Values estimated by a neural network for real and hypothetical materials (not first-principles results)

Calculations on amorphous Sn89Si6In5 oxide with ML-r2SCAN (remark: a learned potential made the glass) yield a DC dielectric constant of 14.2.

With ML-r2SCAN, we obtain for glassy HfO$_{2}$–TeO$_{2}$ (85 mol% HfO$_{2}$, 15 mol% TeO$_{2}$) (remark: a learned potential made the glass) a DC dielectric constant of 18.6.

With ML-r2SCAN, we obtain for glassy In$_{28}$Se$_{49}$S$_{23}$ (at.%) (remark: a learned potential made the glass) a DC dielectric constant of 16.3.

Calculations on glassy Al$_{0.87}$Mg$_{0.13}$O$_{1.153}$N$_{0.188}$ with ML-r2SCAN (remark: a learned potential made the glass) yield a DC dielectric constant of 8.9.

Calculations on glassy Ga$_{56}$Si$_{44}$ (at.%) with ML-r2SCAN (remark: a learned potential made the glass) yield a DC dielectric constant of 18.0.

With ML-r2SCAN, we obtain for glassy Ga$_{31}$Bi$_{29}$Te$_{40}$ (at.%) (remark: a learned potential made the glass) a DC dielectric constant of 25.8.

With ML-r2SCAN, we obtain for amorphous Fe81Mg19 oxynitride with 58% N (remark: a learned potential made the glass) a DC dielectric constant of 16.0.

With ML-r2SCAN, we obtain for glassy (WO$_{3}$)$_{0.701}$(Na$_{2}$O)$_{0.214}$(B$_{2}$O$_{3}$)$_{0.084}$ (remark: a learned potential made the glass) a DC dielectric constant of 8.4.

Calculations on glassy (P$_{2}$O$_{5}$)$_{0.361}$(GeO$_{2}$)$_{0.354}$(SnO$_{2}$)$_{0.286}$ with ML-r2SCAN (remark: a learned potential made the glass) yield a DC dielectric constant of 6.76.

With ML-r2SCAN, we obtain for amorphous Ge86N14 oxide (remark: a learned potential made the glass) a DC dielectric constant of 5.90.

Calculations on amorphous Ta64H36 at 1.948 g/cm³ with ML-r2SCAN (remark: a learned potential made the glass) yield a DC dielectric constant of 16.7.

With ML-r2SCAN, we obtain for amorphous Zn79Ge12Ni9 oxide (remark: a learned potential made the glass) a DC dielectric constant of 12.0.

Calculations on amorphous Hf38Cr32Zr30 oxide with ML-r2SCAN (remark: a learned potential made the glass) yield a DC dielectric constant of 18.0.

With ML-r2SCAN, we obtain for glassy Ge$_{14}$Te$_{4}$Se$_{82}$ (at.%) (remark: a learned potential made the glass) a DC dielectric constant of 8.7.

Calculations on glassy Hf$_{0.94}$Sr$_{0.06}$O$_{0.833}$N$_{0.738}$ with ML-r2SCAN (remark: a learned potential made the glass) yield a DC dielectric constant of 23.6.

Calculations on glassy (ZrO$_{2}$)$_{0.535}$(Ta$_{2}$O$_{5}$)$_{0.163}$(HfO$_{2}$)$_{0.302}$ with ML-r2SCAN (remark: a learned potential made the glass) yield a DC dielectric constant of 21.2.